Predictions of a model fitted to DFT for materials that may not exist (not first-principles results)

Compound & Symmetry & Functional & n-type DOS effective mass [m_0] \\
\hline
monoclinic Li$_2$PbMg$_3$O$_6$ & C2/m, no. 12 & ML-r2SCAN & 0.51 \\